# Neural-network predictions for known or invented materials

Calculations on the V_Ag^0 defect in Ag2Se3 (No. 43) with ML-r2SCAN+rVV10 yield a change of the net moment by a vacancy of -0.001 μB.